TaW₃C₄ (space group P4mm), (001) face; ML-r²SCAN; r²SCAN ΔE_ads(O) -0.2 eV
MnSbRh₂GaSi (space group P3m1), (112̄0) face; ML-RPBE; RPBE ΔE_ads(*C) 3.1 eV
Bi₆IrOs (space group P6₃/mmc), (0001) face; an ML model of the study of adsorption in HSE06 (starting from r²SCAN's structures); hydrogen adsorption energy calculated with the HSE06 hybrid functional -0.4 eV
Ta₅NiMoSe₃S₈ (space group P6̄m2), (303̄1) face; an ML model of the study of adsorption in HSE06+D4 (starting from r²SCAN+rVV10's structures); O adsorption energy (HSE06+D4) -0.8 eV